formula; method; remark; energy of formation from the elements [eV atom⁻¹]
Sn29.7In2.4Zr1.7O66.3 glass; ML-r2SCAN+rVV10; a learned potential made the glass; -1.83
amorphous Al29Ni28Lu23W20 oxide; ML-r2SCAN+rVV10; a learned potential made the glass; -2.76
amorphous Ti49Hf41Al10 oxide; ML-r2SCAN+rVV10; a learned potential made the glass; -3.47
amorphous Hf67Ta21Al12 oxide; ML-r2SCAN+rVV10; a learned potential made the glass; -3.52
Al18.1Hf12.8Ta4.6O64.4 glass; ML-r2SCAN+rVV10; a learned potential made the glass; -3.38
amorphous Si74Ga26 oxide; ML-r2SCAN+rVV10; a learned potential made the glass; -2.70
amorphous Hf42Zr26N19Al13 oxide; ML-r2SCAN+rVV10; a learned potential made the glass; -3.36
B13.1Si13.1Al11.2O62.6 glass; ML-r2SCAN+rVV10; a learned potential made the glass; -2.86
Zn14.8Sn10.4Ga10Si4.8O60.1 glass; ML-r2SCAN+rVV10; a learned potential made the glass; -1.93
SiB0.587 glass (ρ = 2.540 g/cm³); ML-r2SCAN+rVV10; a learned potential made the glass; 0.31
Ti17.7Ge15.7O66.7 glass; ML-r2SCAN+rVV10; a learned potential made the glass; -2.54
Hf25.4Si5.3P2.3O67.1 glass; ML-r2SCAN+rVV10; a learned potential made the glass; -3.50
Nb25.1La2.7Al2.1O70.1 glass; ML-r2SCAN+rVV10; a learned potential made the glass; -2.95
Hf24.6Sc10.5O64.9 glass; ML-r2SCAN+rVV10; a learned potential made the glass; -3.76
lead-selenium glass (15 at.% Pb and 85 at.% Se); ML-r2SCAN+rVV10; a learned potential made the glass; -0.02
Si30.8Sc3O66.2 glass; ML-r2SCAN+rVV10; a learned potential made the glass; -3.02
germanium-antimony-tellurium-sulfur glass (66 at.% Ge, 7 at.% Sb, 17 at.% Te and 10 at.% S); ML-r2SCAN+rVV10; a learned potential made the glass; 0.10
B23.4Bi10.9Hf4.7O60.9 glass; ML-r2SCAN+rVV10; a learned potential made the glass; -2.34
amorphous Hf63Nb15Ta13Si9 oxide; ML-r2SCAN+rVV10; a learned potential made the glass; -3.41
amorphous In16Te59S25; ML-r2SCAN+rVV10; a learned potential made the glass; -0.14
amorphous Al94La6 oxynitride with 10% N; ML-r2SCAN+rVV10; a learned potential made the glass; -3.05
amorphous Y87Nb13 oxide; ML-r2SCAN+rVV10; a learned potential made the glass; -3.71
amorphous Si37C47H16 at 1.983 g/cm³; ML-r2SCAN+rVV10; a learned potential made the glass; 0.25
Hf26.1Sr4.5Ti4.2O65.2 glass; ML-r2SCAN+rVV10; a learned potential made the glass; -3.66